* Y2Rh6Si [Fm-3m]: ML-r2SCAN plasma frequency 4.6 eV
* ordered AlCu₃Si₁.₅Ge₀.₅Sb₄ [P6₃/mmc]: ML-r2SCAN+rVV10 plasma frequency 2.6 eV
* C₄Hg₄Zr₅ [P3̄m1]: ML-r2SCAN plasma frequency 3.7 eV
* Co₄Sc₅Zn [P4/mmm]: ML-r2SCAN plasma frequency 3.8 eV
* Cu₂GaZr₃ [Fd3̄m]: ML-r2SCAN plasma frequency 1.9 eV
* Hf₄Ir₂Mn₅ [P2/m]: ML-r2SCAN plasma frequency 2.6 eV
* Cu₂LaScSr₂ [P3m1]: ML-r2SCAN plasma frequency 2.3 eV
* Ca₄Cu₆FeNiSb₈ [P3m1]: ML-r2SCAN plasma frequency 3.4 eV
* B₆Ta₅ [Cmmm]: ML-r2SCAN plasma frequency 5.4 eV
* LuSc₂Zn₃ [P4/mmm]: ML-r2SCAN plasma frequency 4.2 eV
* Ag₂CaSn₂ [I4/mmm]: ML-r2SCAN plasma frequency 5.6 eV
* Ag₃₀Ge₄La₆P₆Zn₉ [Pmm2]: ML-r2SCAN plasma frequency 2.9 eV
* SnZn₃ [Fm3̄m]: ML-r2SCAN plasma frequency 9.7 eV
* N₃SiTi₄ [R3̄m]: ML-r2SCAN, from the Fermi surface mean plasma frequency 4.2 eV
* AuGeLa₄N [Cmcm]: ML-r2SCAN, from the Fermi surface mean plasma frequency 1.1 eV
* Au₂BiLa₅ [I4/mcm]: ML-r2SCAN plasma frequency 2.0 eV